Machine-learning estimates, not calculations

estimated r²SCAN+rVV10 predicts that Ti-terminated titanium silicon carbide (0001) (312 MAX structure) with a cerium (111) overlayer (remark: this method has passed no lab check, and failed one on pairs that react) has a work of separation of 2.9 J m-2.
estimated r²SCAN+rVV10 gives cobalt (0001) (P63/mmc) on lead (100) (Fm-3m) a work of separation of 2.08 J m-2.
estimated r²SCAN+rVV10 gives Zr2InN (10-10) (P63/mmc) on platinum diselenide (0001) (P-3m1) a work of separation of 1.16 J m-2.
estimated r²SCAN+rVV10 gives I41/amd CaCrO4(101) on Fm-3m MnS(100) a work of separation of 0.78 J m-2.
estimated r²SCAN+rVV10 gives palladium ditelluride (0001) (P-3m1) on niobium nitride (10-12) (P-6m2) a work of separation of 2.53 J m-2.
estimated r²SCAN+rVV10 predicts that P213 ZrOS(100) on F-43m NbFeSb(100) has a work of separation of 2.38 J m-2.
estimated r²SCAN+rVV10 gives zinc monoarsenide (010) (Pbca) on barium orthovanadate (01-12) (R-3m) a work of separation of 0.68 J m-2.
estimated r²SCAN+rVV10 predicts that niobium disilicide (0001) (P6222) on Zr3O (0001) (R-3c) has a work of separation of 4.29 J m-2.
estimated r²SCAN+rVV10 gives ScPd3 (111) (Pm-3m) on iridium (111) (Fm-3m) a work of separation of 4.52 J m-2.
estimated r²SCAN+rVV10 predicts that I41/amd Sn(101) on C2/m Ga2O3(100) (remark: this method failed a lab check: work of separation) has a work of separation of 0.44 J m-2.
estimated r²SCAN+rVV10 gives Ta3B2 (110) (P4/mbm) on YGe (010) (Cmcm) a work of separation of 3.31 J m-2.
estimated r²SCAN+rVV10 predicts that F-43m CdTe(111)B on P-3m1 CaMg2Sb2(0001) has a work of separation of 0.84 J m-2.
estimated r²SCAN+rVV10 predicts that Ti6Ge5 (110) (Ibam) on germanium nitride (10-10) (P31c) (remark: this method failed a lab check: work of separation) has a work of separation of 3.21 J m-2.
estimated r²SCAN+rVV10 gives YZn (100) (Pm-3m) on yttrium dititanate (100) (Fd-3m) (remark: this method failed a lab check: work of separation) a work of separation of 2.07 J m-2.
estimated r²SCAN+rVV10 predicts that scandium diboride (0001) (P6/mmm) on TiRu (111) (Pm-3m) has a work of separation of 5.31 J m-2.
estimated r²SCAN+rVV10 gives LaMg3 (110) (Fm-3m) on Na3OCl (100) (Pm-3m) (remark: this method failed a lab check: work of separation) a work of separation of 1.34 J m-2.
estimated r²SCAN+rVV10 predicts that Pd3Te2 (110) (Cmcm) on thallium indium diselenide (100) (I4/mcm) (remark: this method failed a lab check: work of separation) has a work of separation of 0.7 J m-2.
estimated r²SCAN+rVV10 predicts that P4/mmm CuAu(110) on R-3m Tl2O(0001) (remark: this method failed a lab check: work of separation) has a work of separation of 1.06 J m-2.
estimated r²SCAN+rVV10 gives Nb2AlC (0001) (P63/mmc) on Y4C5 (100) (Pbam) a work of separation of 2.31 J m-2.
estimated r²SCAN+rVV10 gives tantalum hemicarbide (01-11) (P-3m1) on aluminum (111) (Fm-3m) a work of separation of 3.04 J m-2.
estimated r²SCAN+rVV10 predicts that ScPt3 (110) (Pm-3m) on indium monosulfide (101) (Pnnm) (remark: this method failed a lab check: work of separation) has a work of separation of 2.04 J m-2.
estimated r²SCAN+rVV10 predicts that manganese bismuth (10-10) (P63/mmc) on yttrium sesquicarbide (110) (I-43d) has a work of separation of 1.68 J m-2.